A fitted model's guesses for materials that may not exist (not calculations):

ML-r2SCANh gives BeSn3GeO2Se3 (R-3) (remark: without LO-TO splitting) a top optical phonon of 950 cm⁻¹.
ML-r2SCAN predicts that La in an hcp Co matrix (T = 800 K) has a free energy of segregation to grain boundaries of -1.80 eV.
ML-r2SCAN+U gives KSrMn2S2O11 (P1) (remark: without LO-TO splitting) a top optical phonon of 1151 cm⁻¹.
ML-r2SCAN+U predicts that lithium titanium oxide (LiTi2O4) (No. 21) has an energy of formation of -3.06 eV per atom.
ML-r2SCAN gives Ca3CN3 (P4/mmm) a mean linear thermal expansion at 300 K of 13.9 ppm/K.
ML-r2SCAN gives a dilute In solute in Y (Fm-3m) a heat of solution from its element of -1.29 eV.
ML-r2SCAN+rVV10 with HSE06 band edges predicts that the tetragonal Nb5Se4(100)/cubic SrF2(111) interface (remark: this method failed a lab check) has an electron barrier of 3.02 eV.
ML-HSE06 predicts that a Sn_In center in In3AsSe6 (No. 2) (remark: further charges may be stable) has a transition level above valence band (+1/0) of 1.01 eV.
ML-r2SCAN gives ZrTa2PbC2 (P-3m1) an energy of formation of -0.58 eV per atom.
ML-r2SCAN+rVV10 gives amorphous Al64Au36 oxynitride with 6% N (remark: a learned potential made the glass) a formation energy of -2.42 eV/atom.
ML-r2SCAN gives Sc in an hcp Co matrix (T = 600 K) a free energy of segregation to grain boundaries of -0.70 eV.
ML-r2SCAN+rVV10 gives a dilute solid solution of antimony in In (indium metal) (No. 166) a heat of solution from its element of 0.34 eV.
ML-r2SCAN predicts that a (211) slab of zirconium ruthenium arsenide (Zr4Ru7As6) (No. 229) has a surface energy of 1.74 J/m².
ML-r2SCAN+U gives Ba3Mn2RuO9 (R3m) a mean electron mass of 16.2 electron masses.
ML-r2SCAN gives Ta3Tl on amorphous Al2O3 (remark: a learned potential made the glass; this method failed a lab check) an effective work function of 4.02 eV.
ML-r2SCAN+rVV10 predicts that a-Te31Se28Ta24Sn17 (remark: a learned potential made the glass) has a formation energy of -0.38 eV/atom.
ML-r2SCAN with HSE06 band edges gives a V_Cd center in pyrochlore cadmium niobate (growth conditions giving the lowest defect formation energy) (remark: further charges may be stable) a formation energy with Fermi level in mid gap of 1.43 eV.
ML-r2SCAN+rVV10 gives GeBON glass (35.2 at.% Ge, 3.9 at.% B, 30.5 at.% O and 30.5 at.% N) (remark: a learned potential made the glass) a Young's modulus of 99 GPa.
ML-r2SCAN+D3 gives a-S59As29Te8Al4 (remark: a learned potential made the glass) a formation energy of -0.10 eV/atom.
ML-r2SCAN+rVV10 with HSE06 band edges predicts that a V_K center in potassium praseodymium telluride (KPrTe2) (No. 227) (growth conditions giving the lowest defect formation energy) (remark: further charges may be stable) has a formation energy with Fermi level in mid gap of 0.49 eV.
ML-HSE06 predicts that K4Ca4Hf3ZrF28 (No. 2) has an estimated band gap of 8.57 eV.
ML-HSE06 predicts that a V_Te center in Li10Te4S13 (No. 8) (remark: further charges may be stable) has a transition level above valence band (+1/0) of 0.83 eV.
ML-r2SCAN gives the intermetallic IrSn (110) surface (No. 198) a surface energy of 1.12 J/m².
ML-r2SCAN+rVV10 predicts that a (001) slab of lithium calcium zirconium silicide (Li3Ca4ZrSi4) (No. 111) has a work function of 2.82 eV.